Estimated by a model fitted to DFT

## zinc-blende GaAs (F-43m), one Sn atom in place of a host Ga atom as a nearest neighbour of K on the Ga sublattice
ML-HSE06 results
remark: shallow levels aren't counted
0/-1 level relative to the VBM: 0.34 eV